Q: What does ML-r²SCAN+rVV10 give for LiNaZrS3 (space group C2/c)?
A: The hole mass is 0.93 m0.

Q: What does ML-r²SCAN+rVV10 with HSE06 band edges give for the Rh (111)/La-terminated La2SiO5 (010) interface?
A: The n-type Schottky barrier height is 2.87 eV.

Q: What does ML-r²SCAN+U give for Ra3PSn2O9 (space group Pm) (remark: without LO-TO splitting)?
A: The highest phonon wavenumber at q = 0 (without LO–TO splitting) is 901 cm-1.

Task: estimate the ML-r²SCAN+U result for La7Cr6Co3O24 (space group P1).
Answer: electron band mass 4.9 m0

Task: estimate the ML-r²SCAN+rVV10 result for a-Se0.51Te0.23Sb0.18Ge0.08 (remark: a learned potential made the glass).
Answer: E 17.9 GPa

Task: estimate the ML-r²SCAN result for a (10-12)-oriented HfZr2N3 surface (space group P-3m1).
Answer: ΔE_F* (r2SCAN) -2.67 eV

Task: estimate the ML-r²SCAN on a learned potential's paths result for oxygen vacancy (V_O) diffusion in ZrTi3O8 (space group P-1) (ion charge: -2, path: the easiest).
Answer: migration barrier 0.77 eV

Q: What does ML-r²SCAN give for a-S0.51Ge0.25Sb0.12Se0.12 (remark: a learned potential made the glass)?
A: The static relative permittivity is 9.7.

Task: estimate the ML-r²SCAN result for a (110)-oriented ScPtV surface (space group Pnma).
Answer: WF 3.73 eV

Task: estimate the ML-r²SCAN+U result for Sn2WF8 (space group C2/m).
Answer: hole mass 6.0 m0

Task: estimate the ML-r²SCAN+rVV10 result for AlCeAs2I (space group P21/m).
Answer: electron band mass 22.9 m0

Q: What does ML-r²SCAN give for amorphous SiO2/HfO2 with a mixed-oxide dipole layer (50% In, 50% Te) (remark: a learned potential made the glass; this method failed a lab check; the HfO2 is largely crystalline)?
A: The Vt shift is -0.430 V.